# Neural-network predictions for known or invented materials (not calculations)

Q: What does ML-r2SCAN give for hexagonal Sr2MgAl3 (P63/mmc)?
A: The width of the photon-energy range with hyperbolic dispersion is 0.00 eV.

Q: What does ML-r2SCAN give for tetragonal Zr5AgCu4 (P4/mmm)?
A: The width of the photon-energy range with hyperbolic dispersion is 0.00 eV.

Task: estimate the ML-r2SCAN result for tetragonal Mg2TiIr4Ge3 (P-4m2).
Answer: width of the photon-energy range with hyperbolic dispersion 0.00 eV

Q: What does ML-r2SCAN give for ZnNi2 (Cmcm)?
A: The width of the photon-energy range with hyperbolic dispersion is 0.00 eV.

Q: What does ML-r2SCAN give for hexagonal Hf4Th3Ti4Cu2Sn3 (P63/mcm)?
A: The width of the photon-energy range with hyperbolic dispersion is 0.00 eV.

Task: estimate the ML-r2SCAN result for hexagonal Y3Cu4Si2 (P-62m).
Answer: width of the photon-energy range with hyperbolic dispersion 0.00 eV

Task: estimate the ML-r2SCAN result for In5PdZn2 (I4/mcm).
Answer: width of the photon-energy range with hyperbolic dispersion 0.00 eV

Q: What does ML-r2SCAN give for tetragonal Zr4Cu3Sn (P4/mmm)?
A: The width of the photon-energy range with hyperbolic dispersion is 0.00 eV.

Q: What does ML-r2SCAN give for monoclinic YSb8Ga2 (C2/m)?
A: The width of the photon-energy range with hyperbolic dispersion is 0.00 eV.

Task: estimate the ML-r2SCAN result for Ba2SBi4Al3 (P21/c).
Answer: width of the photon-energy range with hyperbolic dispersion 0.45 eV

Q: What does ML-r²SCAN+rVV10 give for monoclinic Pd3GaTe8 (C2/m)?
A: The width of the photon-energy range with hyperbolic dispersion is 0.00 eV.

Q: What does ML-r2SCAN give for orthorhombic Hf2RhAu3 (Fmmm)?
A: The width of the photon-energy range with hyperbolic dispersion is 0.00 eV.

Task: estimate the ML-r2SCAN result for tetragonal Hf3RhAg2 (P4/mmm).
Answer: width of the photon-energy range with hyperbolic dispersion 0.00 eV

Q: What does ML-r2SCAN give for CaLa2Pd2Zn2Si4 (Immm)?
A: The width of the photon-energy range with hyperbolic dispersion is 0.00 eV.

Task: estimate the ML-r2SCAN result for hexagonal ordered Ga0.5In0.25Al0.25 (P63/mmc).
Answer: width of the photon-energy range with hyperbolic dispersion 0.00 eV

Q: What does ML-r2SCAN give for Ti3AlN2 (P63/mmc)?
A: The width of the photon-energy range with hyperbolic dispersion is 0.00 eV.

Task: estimate the ML-r2SCAN result for La3TiN5 (P63/mcm).
Answer: width of the photon-energy range with hyperbolic dispersion 0.19 eV

Q: What does ML-r²SCAN+rVV10 give for La3Pd2Sb4 (C2/m)?
A: The width of the photon-energy range with hyperbolic dispersion is 0.00 eV.

Q: What does ML-r2SCAN give for monoclinic Ti6Rh2N (C2/m)?
A: The width of the photon-energy range with hyperbolic dispersion is 0.00 eV.

Q: What does ML-r²SCAN+rVV10 give for tetragonal Cs2Yb2CP (P4mm)?
A: The width of the photon-energy range with hyperbolic dispersion is 0.00 eV.

Q: What does ML-r2SCAN give for Y3Ni4Sn4 (Immm)?
A: The width of the photon-energy range with hyperbolic dispersion is 0.00 eV.

Q: What does ML-r2SCAN give for tetragonal Sc2In2SbPtRh2 (P4/mmm)?
A: The width of the photon-energy range with hyperbolic dispersion is 0.00 eV.

Q: What does ML-r2SCAN give for ThCuSn (P-62m)?
A: The width of the photon-energy range with hyperbolic dispersion is 0.00 eV.

Q: What does ML-r2SCAN give for tetragonal BaGaTiAg2 (I-4m2)?
A: The width of the photon-energy range with hyperbolic dispersion is 0.00 eV.